Calculated results with some random noise added

monoclinic HfO2 [P21/c], La on Hf's site next to interstitial Li by approximate hybrid DFT (HSE06) (remark: some electrons of La_Hf–Li_i(-1) may be the host's own) → (0/−1) charge transition level below the CBM -0.08 eV
wurtzite GaN, In–vacancy defect pair (In_Ga–v_Ga) by approximate hybrid DFT (HSE06) (remark: In_Ga–v_Ga can rearrange into a lower defect) → (−1/−2) charge transition level below the CBM 1.19 eV